a-Si0.13As0.4Se0.18S0.29 | an ML model of a learned potential | density (d) 3.19 g/cm^3
Mg3NF3(100) (Pm-3m) with a BaTe(100) (Fm-3m) overlayer | ML-r2SCAN+rVV10 (remark: this method failed a lab check) | ideal work of separation 0.52 J/m^2
SrTc(AsO4)2 (space group C2/m, #12) | ML-r2SCAN+U+rVV10 | G 39.6 GPa
GaSb/In0.6875Al0.3125As on InP(001) | ML-HSE06 with spin–orbit coupling (remark: this method failed a lab check) | conduction band offset Ec(In0.6875Al0.3125As) − Ec(GaSb) -0.62 eV
Ni(111)/TiC(001) | ML-r2SCAN+rVV10 (remark: this method failed a lab check) | ideal work of separation 3.44 J/m^2
InP(110) (F-43m)/BaTiF6(11-20) (R-3m) | ML-r2SCAN+rVV10 with HSE06 band edges | valence band offset Ev(InP) − Ev(BaTiF6) 5.43 eV
a-Sc0.15Sb0.09Te0.2Se0.32S0.24 | ML-r2SCAN+D3 (remark: a learned potential made the glass) | predicted bandgap without tail states 1.36 eV
MgO(100) (Fm-3m) contacted by NbSe3(001) (P2_1/m) | ML-r2SCAN+rVV10 with HSE06 band edges (remark: this method failed a lab check) | n-type Schottky barrier height 5.15 eV
SrPt2Zn4 (space group P4_2/mnm, #136), Zn_Pt + Pt_Zn antisite pair, charge: 0 | ML-r²SCAN | formation energy of a close antisite pair 1.00 eV
CsNaO (space group P4/nmm, #129) | ML-r2SCAN+rVV10 | effective mass of a hole (m*h) 3.3 mₑ
CaIn2P2(10-10) (P6_3/mmc)/Bi2MoO6(100) (Pca2_1) | ML-r2SCAN+rVV10 with HSE06 band edges | valence band offset Ev(CaIn2P2) − Ev(Bi2MoO6) 3.37 eV
InBiO3 (space group R3c, #161), neutral V_O, oxygen-rich environment | ML-r²SCAN | defect formation energy 4.00 eV